Q: What does ML-DFT (r2SCAN) give for the (100) surface of NaSr3GeS3 (I-43m)?
A: The VBM depth below vacuum is 3.7 eV.

Task: estimate the ML-DFT (r2SCAN) result for K2Mn2Si (#63).
Answer: unscreened plasma frequency ωp from the r²SCAN functional 1.3 eV

Task: estimate the ML-r²SCAN+rVV10 result for amorphous Ta73Mo15Hf12 oxide (remark: a learned potential made the glass).
Answer: density 7.2 g/cc

Q: What does ML-DFT (r2SCAN) give for CsHCeO3 (P21/m)?
A: The electron effective mass is 48 mₑ.

Task: estimate the ML-hybrid DFT (HSE06) result for Os2B3 (Imm2).
Answer: predicted band gap 0.0 eV

Q: What does ML-HSE06 with spin–orbit coupling give for an InAsP (P content 37.5%)/InP heterostructure, pseudomorphic on AlSb(001) (remark: this method failed a lab check)?
A: The VBO (InAs0.625P0.375 − InP) is 0.1 eV.

Task: estimate the ML-DD-RSH-CAM result for a V_F center in AgRuF7 (#14) (remark: further charges may be stable).
Answer: trap level Et − Ev (+1/0) 2.3 eV

Task: estimate the ML-DFT (r2SCAN) result for CoNb5Cu2 (#139).
Answer: ΔHf 0.1 eV atom⁻¹